Estimates, from a fitted model

ZrMnV | ML-estimated Debye temperature θ_D | 325 K
Ti2BeO5 | ML-estimated static dielectric constant | 27.1
DyV2SbO8 | ML-estimated band gap | 0.27 electronvolts
La3BCl3O | ML-estimated thermal conductivity | 6.1 W/(m K)
RbLi0.05W1.95Se6 | ML-estimated high-frequency dielectric constant | 6.3
Sr5Ta1.98Nb2.02O15 | ML-estimated static dielectric constant | 23.1
Mn3GaO0.23Se0.69 (Pm-3m) | ML-estimated lattice constant a | 4.772 Å
Mg0.6Mn0.4GeN2 | ML-estimated band gap | 2.79 electronvolts
P213 RhPbS | ML-estimated linear thermal expansion coefficient | 14.4 10⁻⁶/K
Sc0.9Ir2In1.1 | ML-estimated Vickers hardness | 3.63 GPa
Sb0.8Bi0.2SeI | ML-estimated band gap | 1.23 electronvolts
Cd0.97B0.03 | ML-estimated bulk modulus | 57 GPa
Ba2CdO3 | ML-estimated band gap | 3.29 electronvolts
LiNd2NbO6 | ML-estimated band gap | 4.18 electronvolts
RbCs2ScBr6 | ML-estimated band gap | 3.99 electronvolts
BaPb2S5 | ML-estimated band gap | 1.79 electronvolts